Compound & Space group & Method & Cohesive energy [eV/atom] \\
\hline
cubic TaCu2Ir & Fm-3m, No. 225 & ML-DFT (r2SCAN) & 5.88 \\
orthorhombic HgPd3P2 & Imma, No. 74 & ML-DFT (r2SCAN) & 3.54 \\
orthorhombic Cs3V3ZnAg2Se9 & Pccm, No. 49 & ML-DFT (r2SCAN) & 3.52 \\
rhombohedral Li3In3HfS8 & R-3m, No. 166 & ML-DFT (r2SCAN) & 4.00 \\
orthorhombic GdSeI & Pmmn, No. 59 & ML-r²SCAN+rVV10 & 4.73 \\
cubic BaCu4F12 & Im-3m, No. 229 & ML-DFT (r2SCAN) & 3.84 \\
trigonal Co3Cu2Ge5Ru2 & P-3, No. 147 & ML-DFT (r2SCAN) & 4.55 \\
monoclinic NiGeF6 & C2/c, No. 15 & ML-r²SCAN+rVV10 & 4.28 \\